Values estimated by a neural network for possibly hypothetical materials

| compound | space group | method | remark | result |
|---|---|---|---|---|
| Zr2SrO5 | C2/m | ML-r2SCAN | without LO-TO splitting | highest optical phonon frequency at Γ 795 cm^-1 |
| BiY3S6 | P21/m | ML-r2SCAN | - | K0 68 GPa |